tetragonal cobalt tin silicide Co2SnSi2 [I4/mmm] was studied in ML-DFT-r2SCAN, where its ħω_p (max) equals 5.64 eV.
Within ML-r2SCAN shifted to the HSE06 gap, cubic RuSBr [F-43m] is found to have a predicted E_onset − E_g of 0.131 eV.